Neural-network predictions for real and hypothetical materials:

We ran ML-r²SCAN+rVV10 and HSE06 on Ca2MnSe3 [Pnma] and found that its low-frequency dielectric constant is 12.5.

We ran ML-r²SCAN+U and PBEsol+U on Ba3O9TiW2 [P213] and found that its low-frequency dielectric constant is 30.7.